Values estimated by a neural network for possibly hypothetical materials

[ML-r²SCAN+rVV10] bilayer SrCl2 (remark: this method failed a lab check): work of separation = 0.266 J/m²
[ML-r²SCAN+rVV10] WSSe bilayer (remark: this method failed a lab check): work of separation = 0.353 J/m²
[ML-r²SCAN+rVV10] HfOCl bilayer (remark: this method failed a lab check): work of separation = 0.243 J/m²
[ML-r²SCAN+rVV10] bilayer 1T-Nb2GaS2 (remark: this method failed a lab check): work of separation = 0.418 J/m²
[ML-r²SCAN+rVV10] TaCr2Te3 bilayer (remark: this method failed a lab check): work of separation = 0.347 J/m²
[ML-r²SCAN+rVV10] Ti2PSe2 bilayer (remark: this method failed a lab check): work of separation = 0.374 J/m²
[ML-r²SCAN+rVV10] Ni2CSe2 bilayer (remark: this method failed a lab check): work of separation = 0.370 J/m²
[ML-r²SCAN+rVV10] RuOBr2 bilayer (remark: this method failed a lab check): work of separation = 0.276 J/m²
[ML-r²SCAN+rVV10] bilayer V2CS2 (remark: this method failed a lab check): work of separation = 0.401 J/m²
[ML-r²SCAN+rVV10] Nb3IrS8 bilayer (remark: this method failed a lab check): work of separation = 0.354 J/m²
[ML-r²SCAN+rVV10] Sb2SeS2 bilayer (remark: this method failed a lab check): work of separation = 0.287 J/m²
[ML-r²SCAN+rVV10] bilayer CrI3 (remark: this method failed a lab check): work of separation = 0.212 J/m²